Estimates from a network trained on simulations:

Within ML-r²SCAN+rVV10 with HSE06 band edges, an YCuS2 (100)/MgTa2O6 (100) heterostructure is found to have a valence offset (film less substrate) of 2.81 eV.

Within ML-r²SCAN with HSE06 band edges, a TiNi/Si (110) Schottky contact (remark: this method failed a lab check) is found to have an electron barrier of 0.37 eV.

the Pb (111)/TaN (11−20) (ε-TaN structure) interface was studied in ML-r²SCAN+rVV10 (remark: this method failed a lab check), where its work of separation equals 0.86 J/m².

Within ML-r²SCAN with HSE06 band edges, N at the Si position (NSi) in Cu2CdSiTe2S2 [Fmm2] (remark: further charges may be stable) is found to have a transition level above valence band (+1/0) of 0.34 eV.

YNiAl [P-62m] was studied in ML-DFT (r2SCAN), where its shear modulus equals 37.2 GPa.

the a-ZrO2–Ti3Fe interface was studied in ML-DFT (r2SCAN) (remark: a learned potential made the glass; this method failed a lab check), where its effective work function equals 3.73 eV.

Within ML-r²SCAN+rVV10, amorphous Zr44Hf30Ta17Al9 oxide (remark: a learned potential made the glass) is found to have a formation energy of -3.53 eV/atom.

The (2 0 -3) face of BeH2 (beryllium hydride) [Cm] was studied in ML-r²SCAN+rVV10, where its surface energy equals 0.37 J/m2.

R-3m RbSmSe2(10-14) on P21/c LaTaO4(001) was studied in ML-r²SCAN+rVV10 with HSE06 band edges (remark: 4f levels left out), where its valence offset (film less substrate) equals 2.38 eV.

glassy magnesium tantalum silicon oxide (Ta/(Mg+Ta+Si) = 0.28, Si/(Mg+Ta+Si) = 0.15) was studied in ML-DFT (r2SCAN) (remark: a learned potential made the glass), where its predicted gap with tail states equals 4.01 eV.

NiLi3PbSbO6 [C2] was studied in ML-r²SCAN+U, where its formation energy equals -1.75 eV/atom.

K2Rb2CeScSeS5 [P21/c] was studied in ML-r²SCAN+rVV10, where its predicted band gap equals 0.56 eV.

a KLaTe2 (01-12)/cubic ZnS (110) heterostructure was studied in ML-r²SCAN+rVV10 with HSE06 band edges, where its valence offset (film less substrate) equals 1.06 eV.

the Cu3Au (111)/Hf-terminated SrHfO3 (101) (orthorhombic perovskite type) interface was studied in ML-r²SCAN+rVV10 with HSE06 band edges, where its electron barrier equals 2.77 eV.

Within ML-r²SCAN with hybrid band edges, a film of a-Al0.7Sn0.3O1.65 on GaAs (remark: a learned potential made the glass; this method failed a lab check) is found to have an electron barrier of 0.35 eV.

Within ML-DFT (r2SCAN), Tl2Ag2NpS4 [C2/m] is found to have a hole mass of 1.41 m_e.